La₂GaGe (space group Amm2, orthorhombic)
functional: ML-r²SCAN
remark: probably metallic, and in good metals electrons carry most of the heat
minimum lattice thermal conductivity: 0.560 W/(m K)

Zr2Ru5SiB2 (space group C2/c)
functional: ML-r²SCAN
interband ε2 (1.5 eV): 18.3

KZrS3 (space group C2/c)
functional: ML-r²SCAN+rVV10 shifted to the HSE06 gap
birefringence at long wavelengths: 0.27

Ti5Co4Ag (space group P4/mmm)
functional: ML-r²SCAN
resistivity times mean free path along worst axis: 32.8 ×10⁻¹⁶ Ω m²